Estimates, from a fitted model

For each compound: ML-estimated volume per atom [Å³ per atom]; ML-estimated formation enthalpy per atom [eV/atom]; ML-estimated highest zone-center phonon frequency [cm^-1]
Co6Bi5I7 | 27.7 -0.16 239
Pr3Cu6Y5 | 24.4 -0.24 176
Hg2Ge0.97Si0.03O4 | 14.40 -1.1 841
AgAs0.6Sb0.4S2 | 22.2 -0.20 378
KScSi2O6 (space group C2/m, no. 12) | 12.72 -3.3 1072
Fe3CaRhO6 | 10.84 -1.8 660
S0.99Se0.01 | 25.7 -0.02 491
LaCrO4 (lanthanum chromate(V)) | 14.23 -2.8 869